Output of a DFT surrogate for possibly hypothetical materials (not simulated directly)

Calculations on Eu2 I6 Pb1 (R-3m, rhombohedral) with ML-r²SCAN+rVV10 yield an atomisation energy per atom including spin-orbit effects of 2.98 eV per atom.
Calculations on Mn2 O9 Sr3 W1 (P-3m1, trigonal) with ML-r²SCAN+U yield a reflection dip wavelength λ_dip of 519 nm.
Calculations on Pd1 Ru1 Zn2 (P21/m, monoclinic) with ML-r²SCAN yield an interband imaginary permittivity ε″ at 2 eV of 24.4.
With ML-GGA-PBEsol, we obtain for Nb3AlC2 (P63/mmc) an average volume per atom of 13.0 Å3/atom.
With ML-r²SCAN, we obtain for B4 F2 O10 Sr5 (P-4n2, tetragonal) a bulk modulus (K) of 78 GPa.
Calculations on F3 Fr1 Zn1 (Pm-3m, cubic) with ML-r²SCAN shifted to the HSE06 gap yield an Abbe value of 78.
Calculations on Cs2 O1 Se3 U1 (Pna21, orthorhombic) with ML-r²SCAN shifted to the HSE06 gap+SOC yield an estimated absorption onset energy minus bandgap of 0.045 eV.
With ML-r²SCAN, we obtain for Co1 Zn8 (I4/mmm, tetragonal) a product of electrical resistivity ρ and carrier mean free path λ of 13.1 ×10⁻¹⁶ Ω m².
Calculations on MgGaTiO4 (P41) with ML-r²SCAN+U shifted to the HSE06 gap yield an estimated absorption onset energy minus bandgap of 0.117 eV.
With ML-r²SCAN, we obtain for B1 Cl1 Sc2 (F-43m, cubic) an interband imaginary permittivity ε″ at 5 eV of 5.05.
With ML-r²SCAN+rVV10, we obtain for Nb(110) on a TaN(10−10) (tungsten carbide structure) substrate (remark: this method failed a lab check) a Young contact angle θY of 59 deg.
With ML-r²SCAN+SOC, we obtain for C10H9IN4OOs (P-1) a spin-splitting parameter α of the conduction band of 0.0000 eV Å.